However they are worded, all statements below give machine-learned estimates of the named method's results, not calculations or measurements. Some random noise has been added.

Next is interstitial Mn adjacent to one Fe atom in place of a host Ge atom in Ge (Fd-3m) (remark: all defects neutral), where ML-estimated HSE06 puts the defect-pair binding energy at 2.5 eV.
Q: What is the ML-estimated HSE06 trapping energy (energy released when the neutral cluster binds one more neutral interstitial) for the complex formed when the Hf_i defect joins a complex of one vacancy and four Mg on adjoining lattice sites in germanium? A: 1.9 eV.
For a system consisting of a layer of Co(0001) on a substrate of X1 oxyorthosilicate-type La2SiO5(100) with an amount of F equivalent to 1/3 ML sandwiched between them (remark: this method failed a lab check: a work of adhesion's change between two substrates), the ML-estimated r2SCAN+rVV10 relaxed work of separation (cost per unit area of detaching the film, with the impurity on the more favourable face) is about 1.0 J/m2.
If ML-estimated r2SCAN+rVV10 is used for α-silicon nitride-type Si3N4(0001) covered first with 1.2e15 atoms/cm² of N and then with Ni(111) (remark: this method failed its lab check), the resulting relaxed adhesion energy (work per area to split the interface, minimized over which surface keeps the impurity) is 2.3 J/m².
When an extra vanadium atom between lattice sites at the Ge(001) face beneath a layer of RuO2 (remark: an idealized interface) is treated with ML-estimated r2SCAN, the interface segregation energy (referenced to the dopant inside the semiconductor, negative if the best interface site attracts it) is -5.8 eV.
The ML-estimated HSE06 prediction for the total complex binding energy (summed formation energies of the neutral constituents minus that of the neutral cluster) of the dopant-decorated vacancy Si2BiV in germanium is 2.1 eV.
Result for germanium containing the Zr interstitial attached to a cluster of three C substituted next to a vacancy (remark: all defects neutral), ML-estimated HSE06 level, incremental interstitial binding energy: 5.9 eV.
At the ML-estimated r2SCAN level, the relaxed work of adhesion for ZrO2(101) (tetragonal zirconia structure) covered first with 9.9 N atoms per square nanometre and then with Ni(001) (remark: not checked against measurements) is 0.3 J/m².
The predicted work of separation after relaxation for Sb(0001) bonded to LaPO4(010) (monazite structure) with B at a dose of 9.3e14 cm^-2 in between (remark: not checked against measurements), using ML-estimated r2SCAN, is about 0.05 J/m².
Within ML-estimated HSE06, the pair dissociation energy (energy needed to split the neutral pair into isolated neutral defects) for the Ta interstitial with C occupying one O site as its nearest neighbour in Sc2O3 (Ia-3) comes to about 6.04 eV.
With exchange and correlation described by ML-estimated HSE06, the neutral-state binding energy for Br occupying one O site with substitutional Sc on the Ge site as its nearest neighbour in rutile GeO2 is about 3.42 eV.
